Surrogate-model predictions

crystal	system	theory	result
monoclinic HfO2	nearest-neighbour configuration of the Mn_Hf substitutional defect and an extra F atom between lattice sites	ML-predicted HSE06	fixed-charge binding energy (q = -3) -0.18 eV
4H-SiC	Cl_C-Cl_i pair	ML-HSE06	charge-conserving binding energy for Cl_C(+3) + Cl_i(+1) → Cl_C–Cl_i(+4) -1.23 eV